ML estimates for possibly hypothetical materials (not first-principles results).

[ML-r²SCAN+rVV10] glassy Ag18Se70Te12 (remark: a learned potential made the glass): Young's modulus of elasticity = 22.9 GPa
[ML-r²SCAN+rVV10] glassy Si0.73Ca0.27OxNy (N/(N+O) = 0.26) (remark: a learned potential made the glass): Young's modulus of elasticity = 96 GPa
[ML-r²SCAN+rVV10] amorphous Si52Ni25B12Al11 oxynitride with 18% N (remark: a learned potential made the glass): Young's modulus of elasticity = 90 GPa
[ML-r²SCAN+rVV10] glassy As6Si27Te67 (remark: a learned potential made the glass): Young's modulus of elasticity = 16.5 GPa
[ML-r²SCAN] melt-quenched amorphous B18Fe49La33 (remark: a learned potential made the glass; the modulus is about 15% above a fully relaxed glass's): Young's modulus of elasticity = 52.7 GPa
[ML-r²SCAN] glassy Al8B70Ga22 (remark: a learned potential made the glass; the modulus is about 15% above a fully relaxed glass's): Young's modulus of elasticity = 160 GPa
[ML-r²SCAN+rVV10] glassy Al0.84Si0.1Hf0.06OxNy (N/(N+O) = 0.5) (remark: a learned potential made the glass): Young's modulus of elasticity = 196 GPa
[ML-r²SCAN+rVV10] glassy Zr0.85Sn0.15O2 (remark: a learned potential made the glass): Young's modulus of elasticity = 137 GPa
[ML-r²SCAN+rVV10] amorphous B76La24 oxide (remark: a learned potential made the glass): Young's modulus of elasticity = 61 GPa
[ML-r²SCAN+rVV10] glassy C62H12Mg13N13 (2.500 g/cc) (remark: a learned potential made the glass): Young's modulus of elasticity = 249 GPa
[ML-r²SCAN] melt-quenched amorphous B7Co90Ta3 (remark: a learned potential made the glass; the modulus is about 15% above a fully relaxed glass's): Young's modulus of elasticity = 162 GPa
[ML-r²SCAN+rVV10] glassy Ag9S18Sn7Ta66 (remark: a learned potential made the glass): Young's modulus of elasticity = 123 GPa
[ML-r²SCAN+rVV10] amorphous Y48B39W13 oxide (remark: a learned potential made the glass): Young's modulus of elasticity = 80 GPa
[ML-r²SCAN] melt-quenched amorphous Zr0.8Co0.2 (remark: a learned potential made the glass; the modulus is about 15% above a fully relaxed glass's): Young's modulus of elasticity = 68 GPa
[ML-r²SCAN+rVV10] glassy B46H25N20Ni9 (1.753 g/cc) (remark: a learned potential made the glass): Young's modulus of elasticity = 103 GPa
[ML-r²SCAN] melt-quenched amorphous B14Co32Fe54 (remark: a learned potential made the glass; the modulus is about 15% above a fully relaxed glass's): Young's modulus of elasticity = 166 GPa